Learned estimates of DFT results for known or invented materials (not simulated directly):

Within ML-r²SCAN, OsRuLa2P2O2 [P-4m2, #115] is found to have a reflectance at 550 nm of 41 %.